Approximate values from a learned model for possibly hypothetical materials (not first-principles results)

| Crystal | Theory | Remark | Electron barrier from the first layer into the second [eV] |
|---|---|---|---|
| InGaAs (In fraction 0.5625)/InGaSb (In fraction 0.125) interface on a (001) In<sub>0.375</sub>Ga<sub>0.625</sub>As substrate | ML-HSE06 with spin–orbit coupling | this method failed a lab check | 0.71 |
| In<sub>0.75</sub>Ga<sub>0.25</sub>As<sub>0.8125</sub>Sb<sub>0.1875</sub>/InGaSb (In fraction 0.3125) interface on a (001) In<sub>0.375</sub>Ga<sub>0.625</sub>As substrate | ML-HSE06 with spin–orbit coupling | this method failed a lab check | 0.68 |
| GaAsSb (Sb fraction 0.4375)/In<sub>0.3125</sub>Al<sub>0.5625</sub>Ga<sub>0.125</sub>P interface on a (110) InP<sub>0.75</sub>Sb<sub>0.25</sub> substrate | ML-HSE06 with spin–orbit coupling | this method failed a lab check | 0.22 |
| InGaAs (In fraction 0.5)/InAlAs (In fraction 0.5625) interface on a (001) GaP<sub>0.3125</sub>Sb<sub>0.6875</sub> substrate | ML-HSE06 with spin–orbit coupling | this method failed a lab check | 0.42 |
| GaAsP (P fraction 0.125)/InP interface on a (001) InP substrate | ML-HSE06 with spin–orbit coupling | this method failed a lab check | 0.04 |
| GaAs<sub>0.125</sub>P<sub>0.5625</sub>Sb<sub>0.3125</sub>/GaAsP (P fraction 0.1875) interface on a (110) Ge substrate | ML-HSE06 with spin–orbit coupling | this method failed a lab check | -0.25 |
| Zn<sub>0.1875</sub>Cd<sub>0.125</sub>Mg<sub>0.6875</sub>S/MgS<sub>0.3125</sub>Se<sub>0.4375</sub>Te<sub>0.25</sub> interface on a (110) InP substrate | ML-HSE06 with spin–orbit coupling | this method failed a lab check | 0.44 |
| In0.25Al0.6875Ga0.0625As/Al0.4375Ga0.5625As0.9375Sb0.0625 on InP(001) | ML-HSE06 with spin–orbit coupling | this method failed a lab check | -0.14 |
| In<sub>0.75</sub>Al<sub>0.1875</sub>Ga<sub>0.0625</sub>As/InAsP (P fraction 0.875) interface on a (001) InP substrate | ML-HSE06 with spin–orbit coupling | this method failed a lab check | 0.14 |
| InAlN (In fraction 0.25)/AlGaN (Al fraction 0.5625) interface on a (10−10) Al<sub>0.625</sub>Ga<sub>0.375</sub>N substrate | ML-HSE06 with spin–orbit coupling | this method failed a lab check | 0.65 |
| Ge/Cd0.5625Mg0.4375S on Zn0.625Cd0.375Se(001) | ML-HSE06 with spin–orbit coupling | this method failed a lab check | 0.15 |
| Si/In<sub>0.125</sub>Ga<sub>0.875</sub>As<sub>0.75</sub>P<sub>0.25</sub> interface on a (110) GaAs substrate | ML-HSE06 with spin–orbit coupling | this method failed a lab check | 0.40 |
| InAlAs (In fraction 0.4375)/GaAsP (P fraction 0.625) interface on a (001) GaAs substrate | ML-HSE06 with spin–orbit coupling | this method failed a lab check | 0.03 |
| InAlSb (In fraction 0.1875)/In<sub>0.125</sub>Al<sub>0.1875</sub>Ga<sub>0.6875</sub>Sb interface on a (001) InAs<sub>0.875</sub>P<sub>0.125</sub> substrate | ML-HSE06 with spin–orbit coupling | this method failed a lab check | -0.21 |
| Zn<sub>0.8125</sub>Cd<sub>0.1875</sub>Se<sub>0.3125</sub>Te<sub>0.6875</sub>/AlGaSb (Al fraction 0.9375) interface on a (001) ZnTe substrate | ML-HSE06 with spin–orbit coupling | this method failed a lab check | 0.40 |
| ZnS0.625Te0.375/AlAs0.25P0.75 on GaAs(001) | ML-HSE06 with spin–orbit coupling | this method failed a lab check | -0.36 |